compound & symmetry & theory & in-plane (ab) electron effective mass [m_0] \\
\hline
Pt3Ba2S8 & R-3m, No. 166 & ML-r2SCAN & 0.73 \\
RaK2P2O7 & I4/mmm, No. 139 & ML-r2SCAN & 0.48 \\
CaCd4O5 & R3m, No. 160 & ML-r2SCAN & 0.150 \\
HfMgLi2S4 & I-4m2, No. 119 & ML-r2SCAN & 0.262 \\
Ta3AlN6 & P-4m2, No. 115 & ML-r2SCAN & 0.37 \\
K2Ca(CO3)2 & R-3m & ML-r2SCAN & 0.79 \\
Na2CN2 & I4/mmm & ML-r2SCAN & 0.57 \\
HgGa3In3Se8 & P-4, No. 81 & ML-r2SCAN & 0.171 \\
Cd4MgO5 & I4 & ML-r2SCAN & 0.187 \\
Cs3As & P6_3/mmc, No. 194 & ML-r²SCAN+rVV10 & 0.224 \\
K2SeBr6 & P-31m & ML-r²SCAN+rVV10 & 0.76 \\
ZnK2GeS4 & I-42m, No. 121 & ML-r²SCAN+rVV10 & 0.62 \\
Mg2Na4K2O5 & P4_2/mnm, No. 136 & ML-r²SCAN+U & 0.45 \\
Sr3Ge6O9Sb4 & P3, No. 143 & ML-r2SCAN & 0.38 \\
PuNaSeP & R3m, No. 160 & ML-r2SCAN & 8.9 \\
SnCdRb2S4 & I-4, No. 82 & ML-r²SCAN+rVV10 & 0.35 \\
Ce2N2Se & I4/mmm, No. 139 & ML-r2SCAN & 12.2 \\
KMg(CO3)F & P-62m & ML-r2SCAN & 0.61 \\
YAsS3 & R-3, No. 148 & ML-r²SCAN+rVV10 & 0.77 \\
MgLiCl3 & P6_3/mmc, No. 194 & ML-r²SCAN+rVV10 & 0.42 \\
NiTc2O8 & P-3m1 & ML-r²SCAN+rVV10 & 4.3 \\
CaTe6S13 & R-3, No. 148 & ML-r²SCAN+U & 0.75 \\
CrTl3Br6 & R-3c, No. 167 & ML-r²SCAN+U+rVV10 & 3.0 \\
Zn2K3H7 & I4/mmm, No. 139 & ML-r2SCAN & 0.53 \\